Predictions of a model fitted to DFT (not first-principles results):

Q: What does ML-DFT-r2SCAN give for Ga8Sb4As3P (P-1)?
A: The electron effective mass is 0.071 electron masses.